Approximate values from a learned model for materials that may not exist (not calculations):

- tetragonal Tc3Co4Si [I4/mmm]: ML-r²SCAN 13 component of the elastic stiffness tensor in Voigt notation 213 GPa
- monoclinic Bi10P3PdW3O33 [C2]: ML-r²SCAN 13 component of the elastic stiffness tensor in Voigt notation 48 GPa